ML estimates for materials that may not exist (not calculations):

With ML-HSE06 + spin-orbit coupling, we obtain for In0.375Al0.625As/In0.875Al0.125As0.8125P0.1875 on In0.75Al0.25As(001) (remark: this method failed a lab check) a hole barrier from the first layer into the second of -0.1 eV.
Calculations on Ba3DyAs3 (space group Cmce) with ML-hybrid DFT (HSE06) (remark: 4f levels left out) yield an estimated band gap of 1.3 eV.
With ML-r²SCAN+rVV10, we obtain for Na2SrHf2N4 (space group R-3m) an estimated band gap of 1.0 eV.
With ML-hybrid DFT (HSE06), we obtain for As on Se's site in HfSe3 (space group P21/m) (remark: further charges may be stable) a transition level above valence band (0/-1) of 0.5 eV.
With ML-r²SCAN+rVV10, we obtain for rhombohedral CdCl2(0001)/trigonal CaI2(0001) (remark: this method failed a lab check) a work of separation of 0.2 J/m².
With ML-DFT (r2SCAN), we obtain for Zr2N2S (space group P-3m1) (T = 300 K) an isotopically pure lattice thermal conductivity of 17 W/(m K).
Calculations on Ga4SnSb2Te (space group I-42m) with ML-evGW0 yield an estimated band gap of 0.8 eV.
With ML-hybrid DFT (HSE06), we obtain for a cobalt substitutional on phosphorus in PAl (space group F-43m) (remark: further charges may be stable) a transition level above valence band (0/-1) of 1.0 eV.
With ML-r²SCAN+rVV10, we obtain for Cs2HgSnO4 (space group C2/c) a shear modulus of 12 GPa.
With ML-DFT (r2SCAN), we obtain for the (110) surface plane of UCrOs2 (space group Pnma) a work function of 4.0 eV.
With ML-hybrid DFT (HSE06), we obtain for Gd3TiO5As (space group Cmc2_1) an estimated band gap of 1.9 eV.
With ML-DFT (r2SCAN), we obtain for Sr2MgAg3In4 (space group P-4m2) a bulk modulus of 50 GPa.
Calculations on Cd and Zn on each other's sites in Mg2Cd2ZnSe5 (space group I-4m2) (charge: 0) with ML-r²SCAN+rVV10 yield an energy to exchange two nearby atoms of -0.1 eV.
With ML-r²SCAN with HSE06 band edges, we obtain for a cobalt substitutional on germanium in olivine-type Mg2GeSe4 (remark: further charges may be stable) a transition level above valence band (+1/0) of 0.5 eV.
With ML-r²SCAN+rVV10, we obtain for Fm-3m Al(110) on P63/mmc NiAs(10-10) (remark: this method failed a lab check) a work of separation of 1.8 J/m².
With an ML model of the study of adsorption in HSE06 (starting from r²SCAN's structures), we obtain for the (001) surface plane of Nd6Nb5Sn2N8 (space group Cmm2) an adsorption energy of CO by HSE06 of -1.0 eV.
Calculations on non-crystalline Zn0.46Ge0.25In0.21Y0.08O1.4 with ML-r²SCAN+rVV10 (remark: a learned potential made the glass) yield a formation energy of -1.9 eV/atom.
Calculations on Ca2Ru2O7 (space group Pmn2_1) with ML-DFT (r2SCAN) yield a static dielectric constant of 42.
Calculations on the (01-11) surface plane of Sc3Sn2Mn (space group P-3m1) with ML-r²SCAN+rVV10 yield a work function of 3.6 eV.
With ML-r²SCAN+rVV10, we obtain for cubic KMgF3(100)/tetragonal MgF2(100) (remark: this method failed a lab check) a work of separation of 0.7 J/m².
With ML-r²SCAN+rVV10, we obtain for fcc Pd(110)/α-NdB3O6(10-1) (remark: this method failed a lab check) a work of separation of 0.9 J/m².
With ML-DFT (r2SCAN), we obtain for MgZr2Ni (space group P4mm) a bulk modulus of 88 GPa.
With ML-hybrid DFT (HSE06), we obtain for non-crystalline Si0.22Se0.78 (remark: a learned potential made the glass) an estimated gap without tail states of 2.6 eV.
Calculations on HClO3 (space group P2_12_12_1) with ML-r²SCAN+rVV10 (remark: without LO-TO splitting) yield a highest zone-center phonon of 3236 cm⁻¹.